Estimated by a model fitted to DFT

Au (111) (Fm3̄m) grown on Th (100) (Fm3̄m); ML-r2SCAN+rVV10; work of separation W_sep 3.15 J/m^2
GeS (100) (Pnma) grown on BaSe₃ (100) (P4̄2₁m); ML-r2SCAN+rVV10; work of separation W_sep 0.37 J/m^2
TaSi₂ (0001) (P6₄22) grown on FeRh (111) (Pm3̄m); ML-r2SCAN+rVV10; work of separation W_sep 3.96 J/m^2
Ta₄N₅ (001) (I4/m) grown on NbN (101̄2) (P6̄m2); ML-r2SCAN+rVV10; work of separation W_sep 4.03 J/m^2
ZrSi₂ (021) (Cmcm) grown on TbZn (111) (Pm3̄m); ML-r2SCAN+rVV10; work of separation W_sep 2.64 J/m^2
Sc(0001) on TiO2(100) (rutile structure); ML-r2SCAN+rVV10 (remark: this method failed a lab check: a work of adhesion's change between two substrates); work of separation W_sep 2.62 J/m^2
K (111) (Im3̄m) grown on Ca (111) (Fm3̄m); ML-r2SCAN+rVV10; work of separation W_sep 0.47 J/m^2
Ti₅Si₃ (0001) (P6₃/mcm) grown on Sb (0001) (R3̄m); ML-r2SCAN+rVV10; work of separation W_sep 2.19 J/m^2
I4/mmm NbPd3(101) on Fm-3m ScS(100); ML-r2SCAN+rVV10; work of separation W_sep 1.98 J/m^2
HfMo₂ (100) (Fd3̄m) grown on In (001) (I4/mmm); ML-r2SCAN+rVV10; work of separation W_sep 3.1 J/m^2
Fm-3m TiC(100) on P2/c LuTaO4(11-1); ML-r2SCAN+rVV10 (remark: this method failed a lab check: work of separation); work of separation W_sep 1.07 J/m^2
PdTe (101̄1) (P6₃/mmc) grown on AgScO₂ (011̄2) (R3̄m); ML-r2SCAN+rVV10 (remark: this method failed a lab check: work of separation); work of separation W_sep 0.61 J/m^2
TbAs (100) (Fm3̄m) grown on TmMg (100) (Pm3̄m); ML-r2SCAN+rVV10; work of separation W_sep 2.2 J/m^2
Nb₂B₃ (010) (Cmcm) grown on La₄O₄Se₃ (100) (Amm2); ML-r2SCAN+rVV10 (remark: this method failed a lab check: work of separation); work of separation W_sep 1.58 J/m^2
W (110) (Im3̄m) grown on MgF₂ (100) (P4₂/mnm); ML-r2SCAN+rVV10 (remark: this method failed a lab check: work of separation); work of separation W_sep 0.79 J/m^2
I4/mmm Ba2ZrO4(001) on P63/mmc CuAlO2(10-10); ML-r2SCAN+rVV10; work of separation W_sep 0.55 J/m^2
PdGe (011) (Pnma) grown on Cu (111) (Fm3̄m); ML-r2SCAN+rVV10; work of separation W_sep 2.42 J/m^2
Ir₂Si (001) (Pnma) grown on V₂MoO₈ (010) (Cmm2); ML-r2SCAN+rVV10 (remark: this method failed a lab check: work of separation); work of separation W_sep 1.95 J/m^2
Pmc21 ScAlN2(010) [wurtzite (10-10)] on Pm-3m KMgF3(110); ML-r2SCAN+rVV10; work of separation W_sep 1.11 J/m^2
TiCoSb (110) (F4̄3m) grown on ScNiSb (100) (F4̄3m); ML-r2SCAN+rVV10; work of separation W_sep 2.11 J/m^2
NiAl (110) (Pm3̄m) grown on InI (001) (Cmcm); ML-r2SCAN+rVV10 (remark: this method failed a lab check: work of separation); work of separation W_sep 0.68 J/m^2
interface between Na (110) and rutile-type TiO₂ (110); ML-r2SCAN+rVV10 (remark: this method failed a lab check: a work of adhesion's change between two substrates); work of separation W_sep 1.61 J/m^2
LiC (101) (Immm) grown on AlN (101̄0) (P6₃mc); ML-r2SCAN+rVV10; work of separation W_sep 1.58 J/m^2
YbSi₂ (112̄1) (P6/mmm) grown on BaS (100) (Fm3̄m); ML-r2SCAN+rVV10 (remark: this method failed a lab check: work of separation); work of separation W_sep 0.79 J/m^2